Estimated by a model fitted to DFT

When Ta₂B(211) [I4/mcm] on top of TaIrTe₄(001) [Pmn2₁] is calculated with ML-estimated r²SCAN+rVV10, the separation work is 1.42 J m⁻². We ran ML-estimated r²SCAN+rVV10 on Pm-3m TiIr3(100) on R-3m Sr2NI(10-11) (remark: this method failed a lab check: work of separation) and found that its separation work is 1.29 J m⁻². When TiAl-terminated Ti₃AlN(111) covered by Ti(0001) is calculated with ML-estimated r²SCAN+rVV10 (remark: this method has passed no lab check, and failed one on pairs that react), the ideal work of separation (W_sep) is 4.35 J m⁻². When GaSb(100) [F4̄3m] on top of Ba₂PdF₆(100) [Cmce] is calculated with ML-estimated r²SCAN+rVV10, the separation work is 0.94 J m⁻². When K-terminated KMgF₃(001) covered by Bi(0001) is calculated with ML-estimated r²SCAN+rVV10 (remark: this method failed a lab check: a work of adhesion's change between two substrates), the ideal work of separation (W_sep) is 0.18 J m⁻². When Fm-3m Pd(111) on P63/mmc LiO(0001) is calculated with ML-estimated r²SCAN+rVV10 (remark: this method failed a lab check: work of separation), the separation work is 1.11 J m⁻². We ran ML-estimated r²SCAN+rVV10 on TaSi₂(101̄0) [P6₄22] on top of CuGaS₂(101) [I4̄2d] (remark: this method failed a lab check: work of separation) and found that its separation work is 1.73 J m⁻². When R-3m RbDyO2(10-14) on Cmc21 Si2N2O(110) is calculated with ML-estimated r²SCAN+rVV10, the separation work is 1.59 J m⁻². When Ir(001) on GeO2(0001) (quartz structure) is calculated with ML-estimated r²SCAN+rVV10 (remark: this method failed a lab check: a work of adhesion's change between two substrates), the ideal work of separation (W_sep) is 0.52 J m⁻². We ran ML-estimated r²SCAN+rVV10 on Cmcm CsCuO(100) on Fm-3m BaTe(100) and found that its separation work is 0.49 J m⁻². When SrMg₂N₂(0001) [P3̄m1] on top of Ba₂PCl(011̄2) [R3̄m] is calculated with ML-estimated r²SCAN+rVV10, the separation work is 0.38 J m⁻². We ran ML-estimated r²SCAN+rVV10 on P4/mbm Ta3B2(111) on Pm-3m YPt3(110) and found that its separation work is 5.21 J m⁻².